Task: estimate the ML-r2SCAN result for Mg4C3 (Cmmm).
Answer: electrical resistivity at 300 K 18.4 uOhm cm

Q: What does ML-r2SCAN+rVV10 with HSE06 band edges give for V_Ni in Ni2PtS6 (C2/m, monoclinic) (remark: further charges may be stable)?
A: The E(+/0) - E_VBM is 0.32 eV.